Output of a DFT surrogate for possibly hypothetical materials (not calculations):

| Crystal | Symmetry | System | Method | Result |
|---|---|---|---|---|
| Sr4In2Bi2Mg3NiTa4O24 | P-1 | - | ML-DFT (r2SCAN) | maximum local magnetic moment 1.6 μ_B |
| Na2TbMoO8As | Ibca, orthorhombic | - | ML-r2SCAN shifted to the HSE06 gap | direct-transition absorption onset at α = 1 × 10⁴ cm⁻¹ 5.8 eV |
| Mg$_3$Nb$_8$Al$_4$FeRh$_{25}$ | No. 87 | - | ML-DFT (r2SCAN) | bulk resistivity × electron mean free path 27 ×10⁻¹⁶ Ω m² |
| BaFe$_2$(As$_2$O$_7$)$_2$ | No. 2 | (011) surface | ML-r2SCAN+U | occupied surface-state energy relative to the VBM 0.7 eV |